crystal; space group; case; functional; remark; result
(011) SrPd2 surface; P21/m, No. 11; -; ML-r2SCAN+rVV10; -; WF 2.75 eV
amorphous aluminum tantalum lanthanum germanium oxide (Al0.36Ta0.3La0.27Ge0.07O1.835); -; -; an ML model of a learned potential; -; density 5.78 g/cc
(010) La5As2O10Br surface; C2/m, No. 12; -; ML-r²SCAN; -; ionization potential (IP) 4.99 eV
BaLa4In5; P4/mmm, No. 123; -; ML-r²SCAN; -; Drude plasma frequency 2.98 eV
a-ZrLaON (33.1 at.% Zr, 6.3 at.% La, 30.3 at.% O and 30.3 at.% N); -; -; ML-r2SCAN+rVV10; a learned potential made the glass; Young's modulus (Y) 132 GPa
C20H14CdTe16S2; P-1; -; ML-r2SCAN+rVV10; -; E_form 0.07 eV/atom
Ca3GeSbN5; P21, No. 4; -; ML-r2SCAN+rVV10; -; elastic shear modulus 50 GPa
tetragonal CaO2(001)/orthorhombic Nd2S3(100) junction; -; -; ML-r2SCAN+rVV10; this method failed a lab check; W_sep 0.58 J/m2
hexagonal MoP(10-11)/cubic La2Zr2O7(110) interface; -; -; ML-r2SCAN+rVV10 with HSE06 band edges; this method failed a lab check; n-type SBH 1.97 eV
Rb3KTl2F6; C2/m, No. 12; -; ML-r2SCAN+rVV10; -; m_h 6.2 mₑ
(20-1) Cu2HfSe3 surface; C2/m, No. 12; from the bulk band edges; ML-HSE06; -; ionization potential (IP) 5.51 eV
amorphous hafnium tantalum zirconium oxide (Hf0.72Ta0.15Zr0.13O2.075); -; -; ML-r2SCAN+rVV10; a learned potential made the glass; density 8.80 g/cc
monolayer SnS2 supported on NbC(100); -; -; ML-r2SCAN+rVV10; -; unrelaxed work of separation W_sep 1.09 J/m2
MgMoAs2; P63mc, No. 186; -; ML-r²SCAN; -; elastic shear modulus 58 GPa
Nb6AlSn; Pm-3, No. 200; -; ML-r²SCAN; -; Drude plasma frequency 3.81 eV
(001) InSnGaO5 surface; Pbam, No. 55; from the bulk band edges; ML-HSE06; -; ionization potential (IP) 8.40 eV